ML-r²SCAN gives the TiPt3/ZnO(000-1) interface an interface energy of 0.21 J/m².